Neural-network predictions for possibly hypothetical materials (not simulated directly):

Within ML-r2SCAN shifted to the HSE06 gap, Li2Lu2Ga2TeO10 (P21/c) is found to have a birefringence in the long-wavelength limit of 0.0235.